Calculated results with some random noise added

Crystal; Case; Method; Energy of the 0/-1 transition above the valence band top [eV]
rhombohedral LaAlO3; Sr on the La sublattice and the O monovacancy on neighbouring sites; approximate HSE06; 4.56